Predictions of a model fitted to DFT for possibly hypothetical materials (not first-principles results)

ML-r2SCAN predicts that Al4Cu7GaHo3Si5 (Cmmm, No. 65) has an interband ε2 (0.5 eV) of 55.
ML-r2SCAN gives CrIrMg4 (C2/c, No. 15) an interband ε2 (0.5 eV) of 52.
ML-r2SCAN gives AgNi4Se8 (F-43m, No. 216) an interband ε2 (0.5 eV) of 40.
ML-r2SCAN gives TcTlZr2 (Fm-3m, No. 225) an interband ε2 (0.5 eV) of 52.
ML-r2SCAN gives Ba6GaLa2Mg3Pd3 (Cm, No. 8) an interband ε2 (0.5 eV) of 65.
ML-r2SCAN predicts that CsSnU (P4/nmm, No. 129) has an interband ε2 (0.5 eV) of 11.
ML-r2SCAN gives Sn3V12W (Pmmm, No. 47) an interband ε2 (0.5 eV) of 106.
ML-r2SCAN+rVV10 predicts that BiGeSc (P3m1, No. 156) has an interband ε2 (0.5 eV) of 33.
ML-r2SCAN predicts that AgAu4Zn2 (I4/mmm) has an interband ε2 (0.5 eV) of 75.
ML-r2SCAN predicts that H4InO8 (F-43m, No. 216) has an interband ε2 (0.5 eV) of 2.8.
ML-r2SCAN gives Pt5SbSc (P4/mmm, No. 123) an interband ε2 (0.5 eV) of 11.
ML-r2SCAN gives Sc4Ti3Cu6Ge3Rh3 (R-3m) an interband ε2 (0.5 eV) of 52.
ML-r2SCAN predicts that Pt8AuGe5 (C2/m) has an interband ε2 (0.5 eV) of 77.
ML-r2SCAN gives Ac6Cr6Fe21Ni10 (R-3m, No. 166) an interband ε2 (0.5 eV) of 79.
ML-r2SCAN predicts that MnTe2 (Pnnm) has an interband ε2 (0.5 eV) of 13.
ML-r2SCAN predicts that Au3Ba2Ga (Imm2, No. 44) has an interband ε2 (0.5 eV) of 50.
ML-r2SCAN gives Tm2TaCo2 (Immm) an interband ε2 (0.5 eV) of 55.
ML-r2SCAN predicts that Sc3IrBi3Sn2 (P-62m) has an interband ε2 (0.5 eV) of 39.
ML-r2SCAN predicts that C1b AgAsMg has an interband ε2 (0.5 eV) of 6.
ML-r2SCAN gives CaGe2Zn3 (C2/m, No. 12) an interband ε2 (0.5 eV) of 31.
ML-r2SCAN predicts that HfIr4La2Sb3 (P-4m2, No. 115) has an interband ε2 (0.5 eV) of 39.
ML-r2SCAN gives LaMn8Sn36Zn4Zr2 (Im-3, No. 204) an interband ε2 (0.5 eV) of 117.
ML-r2SCAN gives Al2Ba3Pd7 (R-3m, No. 166) an interband ε2 (0.5 eV) of 53.
ML-r2SCAN predicts that CoIrMn2 (P222_1, No. 17) has an interband ε2 (0.5 eV) of 52.